Machine-learning estimates, not calculations

## m-HfO2, Ni substituting for Hf in the first coordination shell of substitutional La on the Hf site
ML-predicted HSE06 results
pair binding energy (La_Hf(-1) + Ni_Hf(-2) → La_Hf–Ni_Hf(-3)): 0.02 eV

## wurtzite ZnO, nearest-neighbor pair of a N_i interstitial and iodine substituting for oxygen
surrogate HSE06 results
remark: shallow levels aren't counted
transition level above valence band (+1/0): 1.21 eV

## alpha-SnO (space group P4/nmm), 1NN complex of the N-on-O substitution with Ge occupying one Sn site
ML-estimated HSE06 results
remark: shallow levels aren't counted
0/-1 ionization level above the VBM: 0.21 eV

## BeO (space group P63mc), Ti_Be–V_Be pair carrying total charge 0, wurtzite
estimated HSE06 results
rate-limiting migration barrier: 2.71 eV

## SiC (space group F-43m), S_int in charge state -2, 3C
estimated r2SCAN results
energy barrier for diffusion (excluding formation): 1.88 eV

## zinc-blende GaSb, -2 state of Nb_Ga with a neighbouring V_Ga
surrogate HSE06 results
migration enthalpy: 1.97 eV

## Ga2O3 (space group C2/m), interstitial Ta diffusion, β-phase, charge +2
surrogate r2SCAN results
diffusion barrier: 1.24 eV

## zinc-blende GaAs, C replacing an As atom paired with Ge substituting for Ga
estimated HSE06 results
binding energy of the 0 complex: 0.34 eV

## α-Al2O3, Sn on Al's site next to interstitial Co
ML-predicted HSE06 results
remark: shallow levels aren't counted
location of ε(+3/+2) above the valence band edge: 2.73 eV

## ZrSiO4, Fe atom at an interstitial site, q = +1, zircon-type
ML-predicted r2SCAN results
energy barrier for diffusion (excluding formation): 0.44 eV

## Hf0.5Zr0.5O2 in hafnia's polar orthorhombic form, with Hf and Zr in alternate (001) planes, N_O-P_Hf pair
ML-HSE06 results
binding energy (positive if they attract) (N_O(-1) + P_Hf(-1) → N_O–P_Hf(-2)): 0.33 eV

## wurtzite GaN, K on Ga's site next to Si on Ga's site
ML-estimated HSE06 results
remark: shallow levels aren't counted
thermodynamic charge transition level (+2/+1) from the valence band: 0 eV

## ZnTe, diffusing As interstitials, q = 0, zinc-blende
ML-estimated r2SCAN results
long-range migration barrier: 0.4 eV

## 2H-MoS2, Sb at a Mo site next to Ti on the Mo site
surrogate HSE06 results
remark: shallow levels aren't counted
transition level above valence band (-2/-3): 1.09 eV

## Si-I, Pt at a Si site paired with a N interstitial
estimated HSE06 results
binding energy for E_F pinned at the conduction band's bottom: 1.34 eV

## zinc-blende Si0.5Ge0.5, indium replacing silicon adjacent to vanadium at an interstitial site, ordered mixed crystal
ML-estimated HSE results
Eb ((In_Si-vanadium_i) (q = +1) formed from In_Si (q = -1) + vanadium_i (q = +2), isolated defects minus complex): 0.83 eV